# Learned estimates of DFT results for known or invented materials (not first-principles results)

We ran ML-r²SCAN on a learned potential's paths on N vacancy migration in cubic aluminium nitride (F-43m, #216) (ion charge: -3, path: the easiest) and found that its E_mig is 3.19 eV.

We ran ML-r²SCAN+rVV10 on a (001)-oriented surface of Si5H18C22N5O16 (P-1, #2) and found that its IP is 6.06 eV.

We ran ML-HSE on NiZnLa2O6 (C2/m, #12) (remark: without LO-TO splitting) and found that its maximum zone-center phonon frequency (no LO-TO splitting) is 673 cm^-1.

We ran ML-r²SCAN+rVV10 on hexagonal C(0001) on a BiOF(001) substrate (remark: this method failed a lab check) and found that its work per unit area to separate the interface into two free surfaces is 0.32 J m-2.

We ran ML-r²SCAN on CuNiSrSi (P63mc, #186) and found that its bulk modulus B is 81 GPa.

When the point defect V(S) in Pt2RaS3 (P41212, #92) is calculated with ML-HSE (remark: further charges may be stable), the (0/+1) defect level above the top of the valence band is 0.33 eV.

When Cu2As in contact with Si(110) is calculated with ML-r²SCAN with HSE06 band edges (remark: this method failed a lab check), the n-type barrier height is 0.54 eV.

We ran ML-r²SCAN on Ga3BeIr4Pd4Li3 (R3m, #160) and found that its bulk modulus B is 181 GPa.

We ran ML-HSE06+SOC on the InGaAs (31.25% In)/GaP heterojunction, coherently strained to (001)-oriented GaAs (remark: this method failed a lab check) and found that its conduction-band edge of GaP above that of In0.3125Ga0.6875As is 0.31 eV.

When InTa4C3 (P63/mmc, #194) is calculated with ML-r²SCAN, the resistivity ρ at 300 K is 35.8 uOhm cm.

We ran ML-r²SCAN with HSE06 band edges on S on Zn's site in Zn16Hg8Te3S21 (I41/amd) (remark: further charges may be stable) and found that its (0/+1) defect level above the top of the valence band is 0.38 eV.

We ran ML-r²SCAN on La4Zr12Ni3Sn6Au2 (R3) and found that its E_form is -0.56 eV per atom.

We ran ML-r²SCAN+rVV10 on a (001)-oriented surface of molybdenum(III) iodide (MoI3) (Pmmn, #59) and found that its IP is 5.81 eV.

When Fe6NaSb7Po8Cl24 (P1, #1) is calculated with ML-HSE, the predicted E_gap is 1.73 eV.

When PtYN glass (atomic ratio Pt:Y:N = 64:25:11) is calculated with ML-r²SCAN (remark: a learned potential made the glass), the formation energy E_f is -0.91 eV per atom.

When Ta5LiSb3 (P63/mcm, #193) is calculated with ML-r²SCAN, the E_form is -0.12 eV per atom.

We ran ML-r²SCAN+rVV10 on fcc Co(100) on an InP(110) substrate (remark: this method failed a lab check) and found that its work per unit area to separate the interface into two free surfaces is 2.37 J m-2.

We ran an ML model of a learned potential on amorphous Ge53Si5S42 and found that its dens. is 3.60 g/cm^3.

When Sn5Te4 (R-3m, #166) is calculated with ML-r²SCAN+rVV10, the E_form is -0.19 eV per atom.

When IrCo2Al5Sc2Zr (P3m1, #156) is calculated with ML-r²SCAN, the bulk modulus B is 131 GPa.

When a LaTc gate on amorphous ZrO2 is calculated with ML-r²SCAN (remark: a learned potential made the glass; this method failed a lab check), the metal gate effective work function is 3.55 eV.

We ran an ML model of a dielectric-dependent hybrid+SOC on the PbZr0.5Ti0.5O3/CaHfO3 heterojunction, coherently strained to (001)-oriented LaScO3 (remark: this method failed a lab check) and found that its conduction-band edge of CaHfO3 above that of PbZr0.5Ti0.5O3 is 2.25 eV.

When Be3CuV3B2 (P2/c, #13) is calculated with ML-r²SCAN, the resistivity ρ at 300 K is 36.9 uOhm cm.

When AlBe2CuS4 (Pmn21, #31) is calculated with ML-G0W0 with spin-orbit coupling, the predicted E_gap is 4.14 eV.

We ran ML-r²SCAN on CuDy2Eu3BaSi3Ge (P1, #1) and found that its plasma energy ħω_p is 0.97 eV.

When a (011)-oriented surface of Be2NOF5 (P212121, #19) is calculated with ML-r²SCAN, the surface energy γ is 0.29 J m-2.

When amorphous Co65Sr35 oxide is calculated with ML-r²SCAN+rVV10 (remark: a learned potential made the glass), the formation energy E_f is -2.15 eV per atom.

When PrPt3P (P4mm) is calculated with ML-r²SCAN, the resistivity ρ at 300 K is 22.9 uOhm cm.

When Pd2VIr2 (Pbam, #55) is calculated with ML-r²SCAN+rVV10, the E_form is -0.25 eV per atom.

We ran ML-HSE on Si2H3KF10O3 (P21/c, #14) and found that its predicted E_gap is 8.68 eV.

When amorphous Sn44Na33Fe23 oxide is calculated with ML-r²SCAN (remark: a learned potential made the glass), the zero-frequency dielectric constant is 12.4.

We ran ML-r²SCAN with HSE06 band edges on the point defect V(N) in C10H18N8S2 (C2/c, #15) (under the most favorable growth conditions for the defect) (remark: further charges may be stable) and found that its formation energy with the Fermi level at midgap is 1.86 eV.